Neither calculated nor measured, every value below is a machine-learned model's estimate of what the named method would find. Some random noise has been added.

Method: ML-HSE06; property: pair binding strength (energy by which the neutral pair lies below its separate neutral constituents); structure: Ni occupying one Si site directly beside the Li_Si substitutional defect in Si; value: about 1.5 eV.
ML-HSE06 predicts the incremental interstitial binding energy for an interstitial Ta atom trapped by the Ga2V cluster in Ge (remark: all defects neutral) to be 3.00 eV.
For interstitial F at the plane of contact between GdSi and SiGe(110) (remark: an idealized interface), ML-r2SCAN gives the interface segregation energy as about -3.5 eV.
We consider an overlayer of Cd(0001) on Al-ended aluminium diboride-type AlB2(0001) with H at a dose of 1.1e15 cm^-2 at the buried interface (remark: this method has passed no lab check, and failed one on pairs that react), for which the ML-r2SCAN+rVV10 relaxed separation work is 0.7 J/m².
Checked the ML-HSE06 pair dissociation energy (energy needed to split the neutral pair into isolated neutral defects) for substitutional Bi and Mn at an interstitial site in adjacent positions in the Si (Fd-3m) lattice and got 0.1 eV.
Question: For KCl(001) (rock salt structure) coated with Ir(111), with 11.3 O atoms per square nanometre at the boundary (remark: this method failed a lab check: a work of adhesion's change between two substrates), what is the relaxed work of separation (impurity left on the energetically preferred surface) in ML-r2SCAN+rVV10? Answer: 0.4 J/m².
The relaxed work of separation (cost per unit area of detaching the film, with the impurity on the more favourable face) that ML-r2SCAN assigns to the Sn(100)/W-ended CuAl2-type W2B(001) boundary decorated with 13.5 atoms of Cl per square nanometre (remark: not checked against measurements) is 0.6 J/m2.
When one Ag atom in place of a host Zn atom in the first coordination shell of substitutional Li on the Zn site in ZnO is treated with ML-HSE06, the complex binding energy (sum of the two neutral formation energies minus that of the neutral pair) is about 0.6 eV.
Density functional theory with ML-HSE06 puts the pair binding energy for Li at a site normally held by Ge paired with Cr on the Ge sublattice at nearest-neighbour distance in Ge (remark: all defects neutral) at 1.2 eV.
With ML-r2SCAN+rVV10, the work of separation (relaxed, with the impurity staying on whichever surface gives the lower energy) for an interface holding H at an areal density of 4.8 nm^-2 between NiAl(110) and Ti2N(110) (anti-rutile structure) (remark: this method has passed no lab check, and failed one on pairs that react) is 2.1 J/m².
Using ML-r2SCAN, we find that the bulk-to-interface transfer energy (dopant energy at the best interface site minus that in the semiconductor) for the S-on-Si substitution at the interface of YGe on SiGe(001) (remark: an idealized interface) is -2.9 eV.
ML-r2SCAN | Be substituting for Si located at the SiGe(110)/Sc boundary (remark: an idealized interface) | dopant segregation energy | -1.2 eV
[ML-r2SCAN] The segregation energy (minimum dopant energy over interface sites minus its energy within the semiconductor) for interstitial Hf at the boundary between Si(111) and a film of Sn (remark: an idealized interface) is -2.21 eV.
The relaxed work of adhesion that ML-r2SCAN+rVV10 assigns to Mo(110) bonded to TaN-ended Ta2N(11-21) (ε-Fe2N structure) with 5.9e14 atoms/cm² of Ti in between (remark: this method has passed no lab check, and failed one on pairs that react) is 4.2 J/m².
Evaluating the work of adhesion (energy per area to part the interface into relaxed surfaces, leaving the impurity where the energy is lower) for an overlayer of Pd(111) on Ti-ended TiB2(0001) (aluminium diboride structure) with S at a coverage of 3/4 ML at the buried interface (remark: not checked against measurements) with ML-r2SCAN gives about 1.35 J/m².
